Approximate values from a learned model for possibly hypothetical materials (not first-principles results):

| formula | space group | system | functional | heat of solution from its element [eV] |
|---|---|---|---|---|
| Sr | P63/mmc | dilute Si solute | ML-DFT (r2SCAN) | -0.28 |